Estimated by a model fitted to DFT

| compound | theory | remark | work of separation [J/m²] |
|---|---|---|---|
| Co(111) (Fm-3m)/TaGe2(10-10) (P6_222) stack | surrogate r²SCAN+rVV10 | - | 3.4 |
| Pnma GeSe(100) on Fm-3m CeO2(111) | surrogate r²SCAN+rVV10 | - | 0.6 |
| I4/mmm In(101) on Pnma GeSe(100) | surrogate r²SCAN+rVV10 | this method failed a lab check: work of separation | 0.6 |
| VTc(100) (Pm-3m)/SiC(110) (F-43m) stack | surrogate r²SCAN+rVV10 | this method failed a lab check: work of separation | 4.8 |